Approximate values from a learned model (not simulated directly).

1. Y$_{4}$GaSbS$_{9}$ [Aea2], sulfur-site nitrogen ($\mathrm{N_{S}}$): ML-DFT-HSE06 (remark: further charges may be stable) (+/0) charge transition level above the VBM 0.55 eV
2. TbBi$_{2}$O$_{4}$Br [P4/mmm], vacancy on the bromine sublattice ($\mathrm{V_{Br}}$): ML-DFT-HSE06 (remark: further charges may be stable; 4f levels left out) (+/0) charge transition level above the VBM 2.30 eV
3. ZnCdSn2As4 [P63/m], As vacancy: ML-DFT-HSE06 (remark: further charges may be stable) (+/0) charge transition level above the VBM 0.28 eV
4. TiTcCoGe [C2/c], interstitial Co: ML-r2SCAN with HSE06 band edges (remark: further charges may be stable) (+/0) charge transition level above the VBM 0.63 eV